Machine-learning estimates, not calculations

RbSmO$_2$ (0001) (R$\bar{3}$m) on top of Bi$_2$O$_2$Te (101) (I4/mmm) | surrogate r2SCAN+rVV10 | W$_{sep}$: 0.37 J m⁻²
Pm-3m Ni3Si(110) on Fm-3m Fe3Si(111) | surrogate r2SCAN+rVV10 | W$_{sep}$: 5.33 J m⁻²
TaIr$_3$ (111) (Pm$\bar{3}$m) on top of YB$_2$ (11$\bar{2}$0) (P6/mmm) | surrogate r2SCAN+rVV10 | W$_{sep}$: 3.74 J m⁻²
BaMoO$_3$ (100) (Pm$\bar{3}$m) on top of TiW (100) (Fd$\bar{3}$m) [bcc (100)] | surrogate r2SCAN+rVV10 | W$_{sep}$: 3.57 J m⁻²
CoAsS (010) (Pca2$_1$) on top of LaSF (001) (P4/nmm) | surrogate r2SCAN+rVV10 | W$_{sep}$: 1.4 J m⁻²
Pd (001)/HfO$_2$ (001) (tetragonal zirconia structure) stack | surrogate r2SCAN+rVV10 (remark: this method failed a lab check: a work of adhesion's change between two substrates) | W$_{sep}$: 1.3 J m⁻²
TiRe (110) (Pm$\bar{3}$m) on top of ZrW$_2$ (110) (Fd$\bar{3}$m) | surrogate r2SCAN+rVV10 | W$_{sep}$: 5.55 J m⁻²
Gd$_2$BiO$_2$ (001) (I4/mmm) on top of ZrSi$_2$ (010) (Cmcm) | surrogate r2SCAN+rVV10 | W$_{sep}$: 2.71 J m⁻²